Estimates, from a fitted model

# ML-estimated volume per atom [Å³/atom]; ML-estimated thermal conductivity [W/(m K)]; ML-estimated Young's modulus [GPa]; ML-estimated Debye temperature θ_D [K]
GeKNdS4: 26 1.2 37.1 225
Ag3Cu4S4: 17.5 0.50 52 216
Nd8CuH12C6I9O8: 19.3 1.5 38.3 201
C3N3NiRbS3: 19.9 2.0 23.2 206
Hf3Ir5: 16.4 12 286 287
K15CoC4S2N2O8: 22 1.0 27.8 250
NdTeClO3 [P4/nmm]: 17.6 1.3 67 263
BrLa3O8Si2: 14.9 2.4 127 402
Ge10H4IO3ReS3: 21 1.6 37.4 217
SiGeF6 [P2/c]: 14.2 1.7 31.9 266
BaSe3Tb: 29 1.0 59 201
I5Ta: 39 0.69 18.3 99.3
Pb0.99Al0.01Se: 29 1.7 66 163
Ag2RuS4Sr: 21 0.8 52 209
PbRh2V: 15.5 2.9 157 241
Cl4Ga5Pr10 [I4/mcm, tetragonal]: 26 4.5 73 235
CrS1.8O0.2 [P42/mnm]: 16.1 4.6 128 416
Cd5Cl2O4: 16.8 3.4 64 239
H6LiMnW2: 8.5 9 115 345
Br4C4O10Se2Te: 18.9 1.3 20.9 185
Ge4LiMnNaO10: 12.1 2.4 95 437
InSiClO3: 14.9 3.9 99 392
Na10O13Si4: 12.8 3.0 83 521
CsEuC2O6: 15.1 2.7 53 270
ScH4C6Br2N2: 15.1 2.6 19.3 231
Cl10O16Sb8Zn9: 18.7 1.5 47.8 236
GeMgNa2S4: 21 1.5 41.0 301
SmNb2: 22 11 60 172
CdCl2H8I2In2N4: 17.2 1.2 26.0 194
AsBeFO4Zn: 11.2 3.3 118 460
ClLu3O8Si2: 13.1 3.2 161 422
AgCrCs3F7: 19.3 0.54 37.0 201